Output of a DFT surrogate for possibly hypothetical materials (not calculations).

Q: What does ML-r²SCAN give for CaTiBe₅O₈ (#216)?
A: The predicted least direct gap is 4.2 eV.

Task: estimate the ML-r2SCAN+U result for CaCoMn₃O₈ (#166).
Answer: predicted least direct gap 1.7 eV

Q: What does ML-r²SCAN give for Ga₁₀SiNi₂O₁₉ (#37)?
A: The predicted least direct gap is 1.9 eV.

Task: estimate the ML-HSE06 result for Ag₃SbTiSe₄ (#215).
Answer: predicted least direct gap 2.1 eV

Q: What does ML-HSE06 give for RaBi₂Te₄ (#12)?
A: The predicted least direct gap is 1.3 eV.

Q: What does ML-r²SCAN give for Li₃Be₂(AsO₄)F₄ (#82)?
A: The predicted least direct gap is 6.1 eV.

Q: What does ML-HSEsol give for Al₂TeO₆ (#136)?
A: The predicted least direct gap is 4.4 eV.

Task: estimate the ML-r2SCANh result for Na2AsPO8 (R32).
Answer: predicted least direct gap 5.1 eV

Q: What does ML-HSE06 give for Rb₈Co₃O₈ (#12)?
A: The predicted least direct gap is 3.1 eV.

Task: estimate the ML-r²SCAN result for Ag₃SbO₄ (#76).
Answer: predicted least direct gap 0.2 eV

Task: estimate the ML-HSE06 result for AcV6S11 (C2/m).
Answer: predicted least direct gap 1.0 eV

Q: What does ML-HSE06 give for RbAgZrS₃ (#63)?
A: The predicted least direct gap is 1.8 eV.

Task: estimate the ML-HSE06 result for Sr₅F₂Se₁₂ (#62).
Answer: predicted least direct gap 1.7 eV

Task: estimate the ML-r²SCAN result for KSbS₂ (#15).
Answer: predicted least direct gap 1.8 eV

Task: estimate the ML-r2SCAN+rVV10 result for Se₃GaP₂ (#12).
Answer: predicted least direct gap 1.4 eV

Q: What does ML-HSE06 give for PdSnSbO₆ (#15)?
A: The predicted least direct gap is 1.7 eV.

Q: What does ML-HSE06 give for orthorhombic neodymium orthochromite (remark: 4f levels left out)?
A: The predicted least direct gap is 4.5 eV.

Task: estimate the ML-r2SCAN+rVV10 result for Ca₂LaPaAl₃BiTe₉ (#5).
Answer: predicted least direct gap 0.8 eV

Q: What does ML-GW (G₀W₀@r2SCAN) give for Ag₂GeTeO₆ (#146)?
A: The predicted least direct gap is 2.3 eV.

Q: What does ML-r²SCAN give for ordered Cs₀.₅K₂.₅Lu₅O₉ (#12)?
A: The predicted least direct gap is 3.7 eV.

Task: estimate the ML-HSE06 result for C₁₆K₂₆NiO₂S₄ (#2).
Answer: predicted least direct gap 2.2 eV

Task: estimate the ML-r2SCAN+U result for Cu₃TaO₄ (#197).
Answer: predicted least direct gap 1.4 eV

Q: What does ML-HSE06 give for CaVF₅ (#71)?
A: The predicted least direct gap is 3.9 eV.

Task: estimate the ML-r2SCAN+rVV10 result for Sb₂TeO₂F₁₀ (#121).
Answer: predicted least direct gap 4.3 eV